Estimates, from a fitted model

Columns: ML-estimated Debye temperature [K]; ML-estimated bulk modulus [gigapascals]
CeRhIn<sub>4</sub>P<sub>2</sub> [P4/mmm, #123] = 239 79
LaNiGe<sub>2</sub> = 345 99
Hf3Sb2 = 220 114
BaNi<sub>2</sub>Sb<sub>0.4</sub>As<sub>1.6</sub> [I4/mmm, #139] = 226 64
Pr<sub>5</sub>Ga<sub>3</sub>Co<sub>3</sub>Rh<sub>6</sub> = 219 107
SrSmIn3 = 196 45.4
Na0.59Ca0.41Cu3Ru4O12 = 528 226
CdNi<sub>3</sub>Te = 241 115
MgCu1.86As0.05P1.95 [I4/mmm] = 333 86
Mo<sub>4.7</sub>Re<sub>0.3</sub>Si<sub>3</sub> = 533 247
ZnZrSb<sub>2</sub>Pd<sub>2</sub> [F-43m, #216] = 251 101
LuPd0.68Ge3.09Si0.04 = 273 101
LaC = 279 71
Mo5P2.55B0.45 = 466 267
Tl<sub>0.98</sub>S<sub>0.02</sub> [Im-3m, #229] = 78.5 31.2
MnRu<sub>2</sub>C = 432 250
Ge<sub>2</sub>Pt<sub>5</sub> = 230 217
LaFeAsO<sub>0.99</sub>F<sub>0.01</sub> = 318 87
LiPS<sub>2</sub> = 301 24.8
Ta<sub>0.6</sub>W<sub>0.4</sub>B = 540 327
YNbZrN<sub>3</sub> [Fm-3m, #225] = 591 226
Cr<sub>0.45</sub>Fe<sub>0.55</sub> = 486 176
LaIrIn<sub>3</sub> = 198 82
LaNi2AsGe = 326 113
Pd<sub>0.52</sub>Rh<sub>0.48</sub> = 381 224
Sr<sub>2</sub>CuTe<sub>0.12</sub>W<sub>0.88</sub>O<sub>6</sub> = 364 139
Tl<sub>2</sub>ZnSi<sub>3</sub>O<sub>8</sub> = 329 55
Gd3Pr5O12 = 368 134
Mo<sub>5</sub>P<sub>0.73</sub>B<sub>2.27</sub> = 498 285
Ag<sub>3</sub>Zn<sub>2</sub>SbTe<sub>6</sub> = 168 38.1
In<sub>1.8</sub>Fe<sub>0.2</sub>O<sub>3</sub> = 422 182
KAgZrSe<sub>3</sub> = 187 35.1